Formula	Space group	Functional	Longitudinal e_max [C/m2]
GeS8Sc4	F-43m	ML-r2SCAN+U and PBEsol+U	0.27
COScY	P6_3mc	ML-DFT (r2SCAN)	1.64
LaDyMoO6 (lanthanum dysprosium molybdenum oxide)	P312	ML-DFT (r2SCAN)	0.56
ordered In0.5Ga1.5S3	Cm	ML-DFT (r2SCAN)	0.68
ordered CdTe0.25Se0.75	P-43m	ML-r2SCAN+rVV10 and r2SCAN	0.21
Cu6F27Rb4SnY3	C2	ML-r2SCAN and HSE06	0.30
BaSr7Zn4Sb6As2	Cmc21	ML-r2SCAN+rVV10 and r2SCAN	0.39
HoKSe4Si	P2_1	ML-r2SCAN+rVV10 and r2SCAN	0.28